# Values estimated by a neural network for materials that may not exist

## Rh in Cu at 400 K
ML-r2SCAN results
free energy of segregation to grain boundaries: -0.14 eV